Approximate values from a learned model for known or invented materials:

We ran ML-r2SCAN+rVV10 on glassy Si23.7La9.4Y4.5O50.5N11.9 (remark: a learned potential made the glass) and found that its modulus of elasticity is 93 GPa.
We ran ML-r2SCAN+rVV10 with HSE06 band edges on antimony replacing cadmium in ordered Mg0.75Cd0.25Te [P-43m] (at the defect's most favorable μ limit) (remark: further charges may be stable) and found that its formation energy ΔE_f with the Fermi level at the center of the bandgap is 1.27 eV.
We ran ML-DFT-PBEsol on AlFe4Si2 [P-4] and found that its bulk resistivity at room temperature is 105 μΩ-cm.
When MgHfPd4Sn2 [P-6m2] is calculated with ML-DFT (r2SCAN), the rigidity modulus is 47.4 GPa.
When a (20-3) slab of LiO4Re [C2/m] is calculated with ML-DFT (r2SCAN), the ionization potential (IP) is 8.25 eV.
We ran ML-DFT (r2SCAN) on glassy Si32.8Mg5.8O41.1N20.2 (remark: a learned potential made the glass) and found that its ΔE_f is -2.21 eV/atom.
We ran ML-DFT (r2SCAN) on B6Li [P6/mmm] and found that its bulk resistivity at room temperature is 13.4 μΩ-cm.
We ran ML-r2SCANh on Ba3Eu2InO10Sb [Pmc21] and found that its predicted band-gap energy is 1.78 eV.
When O2Rb2Rh [P212121] (temp. 300 K) is calculated with ML-DFT (r2SCAN), the lattice thermal conductivity without isotope scattering is 0.95 W/m·K.
When CdLi2SSe [P3m1] is calculated with ML-DFT (r2SCAN), the electronic dielectric constant is 4.91.
We ran ML-DFT (r2SCAN) on a neutral Nb vacancy in NbAl6Ga3Co7 [I-4m2] (Nb-rich) and found that its defect formation enthalpy ΔH_f is 1.06 eV.
When Hf3CoMg2 [P4/mmm] is calculated with ML-DFT (r2SCAN), the bulk modulus is 86 GPa.
When a (101) slab of Pd3RhTi4 [P4/mmm] is calculated with ML-DFT (r2SCAN), the E_ads of OH (r2SCAN) is -2.21 eV.
We ran ML-r2SCAN+rVV10 with HSE06 band edges on SmSF (001)/MgV2O6 (001) (remark: 4f levels left out) and found that its VBO (SmSF − MgV2O6) is 1.31 eV.
We ran ML-hybrid DFT (HSE06) on F2In2NiS3 [Cccm] and found that its electronic dielectric constant is 5.25.
We ran ML-r2SCAN+rVV10 on a (100) slab of CaCs2PaS4 [P2/m] and found that its surface energy is 0.42 J m-2.